# ML estimates for known or invented materials (not calculations)

When the orthorhombic Sr3Sn2O7(100)/α-B6O(10-11) heterointerface is calculated with ML-r2SCAN+rVV10 with HSE06 band edges, the hole barrier from the film into the substrate is -2.23 eV.

When Tl2Sn2Se3 [F-43m] is calculated with ML-r2SCAN+rVV10, the effective mass of electrons is 0.39 m_0.

We ran ML-r2SCAN+rVV10 on trigonal PtSe2(0001)/cubic Ag2O(100), lattice match 2 (remark: this method failed a lab check) and found that its work of separation is 0.81 J/m^2.

We ran ML-DFT (r2SCAN) on Cs5V2Se6 [C2/m] and found that its shear modulus μ is 5.7 GPa.

When one palladium and one gallium atom with their lattice sites swapped in ScPdGa2 [Cmcm] (charge: 0) is calculated with ML-DFT (r2SCAN), the ΔE for site exchange of a nearby atom pair is 1.11 eV.

We ran ML-DFT (r2SCAN) on Mo2N on AlN(10-10) and found that its interfacial energy per unit area (γ_int) is 2.20 J/m^2.

We ran ML-r2SCAN+U and HSE06 on SrMgNi(PO4)2 [Cm] and found that its static dielectric constant is 9.0.

We ran ML-DFT (PBEsol) on ThSi [Fm-3m] and found that its shear modulus μ is 43.1 GPa.